Surrogate-model predictions

We ran ML-predicted HSE06 on La occupying one In site and Te substituting for P side by side in zinc-blende InP (F-43m) and found that its fixed-charge binding energy (q = +1) is -0.01 eV.